Properties predicted by machine learning for real and hypothetical materials

* orthorhombic V-W compound V3W (Cmcm): ML-r2SCAN meta-GGA L* value 79
* trigonal B3CaLaMg3Ru (P3m1): ML-r2SCAN meta-GGA L* value 76
* cubic ruthenium magnesium rhenium oxide (Ru2MgReO6) (Fm-3m): ML-r2SCAN meta-GGA L* value 65
* CoGa2ZnN (P4/mmm): ML-r2SCAN meta-GGA L* value 77
* orthorhombic Mg-Cr-Mo compound Mg2Cr3Mo (Cmmm): ML-r2SCAN meta-GGA L* value 79
* trigonal Ag2Al3Ca2Mn4Sr4 (P3m1): ML-r2SCAN meta-GGA L* value 79
* orthorhombic molybdenum chromium boride (Mo3Cr3B4) (Amm2): ML-r2SCAN meta-GGA L* value 80
* triclinic Au3Co3Mo3SnZr2 (P1): ML-r2SCAN meta-GGA L* value 80
* Sr3ZnAl2 (P4/mmm): ML-r2SCAN meta-GGA L* value 83
* monoclinic Ba-Ag-In compound Ba2AgIn3 (Cm): ML-r2SCAN meta-GGA L* value 78
* monoclinic Rh-Pd-Ga compound RhPd8Ga2 (C2/m): ML-r2SCAN meta-GGA L* value 84
* orthorhombic Sn-Pt-Au-In compound Sn2PtAuIn4 (Amm2): ML-r2SCAN meta-GGA L* value 88
* NaLaPd2 (P21/m): ML-r2SCAN meta-GGA L* value 73
* Nb7Bi4 (P-6): ML-r2SCAN meta-GGA L* value 78
* orthorhombic Mg-Tl-Bi compound Mg5Tl6Bi (Immm): ML-r2SCAN meta-GGA L* value 92
* tetragonal yttrium cobalt silver nitride (Y2CoAgN) (P4/mmm): ML-r2SCAN meta-GGA L* value 73
* tetragonal Mg-Zn compound Mg4Zn5 (I4/mmm): ML-r2SCAN meta-GGA L* value 94
* tetragonal Ni-Ir-Pd-Rh compound NiIr5PdRh5 (P4/mmm): ML-r2SCAN meta-GGA L* value 91
* orthorhombic La-Y-Zr-Ga compound La3Y2ZrGa3 (Pnma): ML-r2SCAN meta-GGA L* value 79
* tetragonal Ag-Mg-Sn compound Ag2MgSn (P4/mmm): ML-r2SCAN meta-GGA L* value 88
* La2AuGa3Al4 (Cmcm): ML-r2SCAN meta-GGA L* value 82
* Ta45TiV3Ru7 (P4/mmm): ML-r2SCAN meta-GGA L* value 80
* orthorhombic Er-Ni-Al compound ErNiAl4 (Cmcm): ML-r2SCAN meta-GGA L* value 81
* orthorhombic Zr-Zn-Ga-Ag compound Zr4Zn5Ga2Ag5 (Pbam): ML-r2SCAN meta-GGA L* value 77